Estimated by a model fitted to DFT

ML-predicted HSE06 run on zinc-blende ZnSe (F-43m), Ta_Zn-H_i complex finished: binding energy (positive if they attract) (between neutral defects) = 1.99 eV
surrogate HSE06 run on hafnon (HfSiO4), complex of silicon at a hafnium site and zirconium substituting for hafnium (remark: shallow levels aren't counted) finished: transition level above valence band (-2/-3) = 6.62 eV
ML-estimated HSE06 run on crystalline InGaZnO4, with Ga and Zn ordered in rows, As on O's site next to Fe on Ga's site finished: energy lowering upon pairing, As_O(+1) + Fe_Ga(0) → As_O–Fe_Ga(+1) = 0.63 eV
estimated r2SCAN run on SnO2 (P42/mnm), mobile interstitial N in the -1 charge state, rutile finished: migration barrier = 1.62 eV
surrogate HSE06 run on monoclinic HfO2, Re_Hf-S_O pair (remark: shallow levels aren't counted) finished: energy of the +7/+5 transition above the valence band top = 0.92 eV
surrogate HSE06 run on bixbyite In2O3, Al_In-Ba_In complex finished: binding energy (positive if they attract) (Al_In(0) + Ba_In(0) → Al_In–Ba_In(0)) = 0.69 eV
ML-predicted r2SCAN run on Ga2O3 (C2/m), migration of interstitial hafnium, β-phase, charge +2 finished: energy barrier for diffusion (excluding formation) = 1.8 eV
estimated r2SCAN run on BAs (F-43m), interstitial Mn atom [0], zinc-blende finished: migration barrier = 1.91 eV